Estimates, from a fitted model

# ML-estimated incompressibility [GPa]; ML-estimated highest phonon frequency [cm⁻¹]; ML-estimated volume per atom [Å³]; ML-estimated Young's modulus [GPa]
CMgY$_{2}$ | 62 476 22.8 78
C$_{3}$Zn$_{2}$ | 100 1544 12.15 117
La$_{2}$Se$_{4}$Zn | 57 235 25.8 72
Ba$_{2}$O$_{6}$PRe [I4/mmm, tetragonal] | 90 992 14.98 108
CGaHf$_{2}$ | 160 583 16.01 247
FeGdMo | 100 262 18.39 109
SmSi3Ge | 90 406 19.21 124
Cu$_{2}$GdO | 110 376 14.60 109
Ni$_{3}$Tl | 140 248 13.32 128
ZrSn3 | 80 180 23.1 101
Sn$_{0.27}$Pb$_{0.73}$Se | 51 46.8 28.4 67
NbC0.9N0.1 | 300 678 11.09 461
AgGaO0.05S1.95 | 66 412 21.1 57
Zr$_{1.7}$Ti$_{0.3}$CSe | 160 546 15.87 237
EuIn$_{2}$Si$_{1.85}$Ge$_{0.15}$ [P6$_{3}$/mmc, hexagonal] | 53 323 24.8 79
NiO$_{6}$P$_{2}$ | 80 1269 11.40 126
La$_{2}$Zn$_{5.9}$Ca$_{0.1}$Ge$_{3}$ | 79 236 19.54 124
B$_{6}$Na | 130 1260 9.71 208
Ga2C | 110 640 14.14 183
C$_{3}$Cr$_{2}$ | 250 993 8.37 324
Cd0.94Cu0.06S | 59 300 23.9 50
Br$_{9}$K$_{4}$MnNa$_{3}$ | 17 180 31.7 20.2
GeNiO$_{3}$ | 200 744 9.82 249
N$_{2}$NaTa | 140 684 11.84 252
CdZn | 52 120 18.45 75
BaF$_{13}$Mg$_{3}$PZn$_{4}$ | 78 603 12.84 94
CaH$_{2}$S$_{2}$ | 21 2894 18.38 29.2
O$_{7}$Pt$_{2}$Zn$_{3}$ [Ccce, orthorhombic] | 180 654 11.06 151
HoO$_{3}$Tb [C2/m, monoclinic] | 160 619 14.01 189
HfNb$_{2}$ | 140 218 19.53 75
Ga1.75Ge0.25Sm3 | 58 192 26.7 78
NaMg2Pd2F11 | 51 636 12.59 73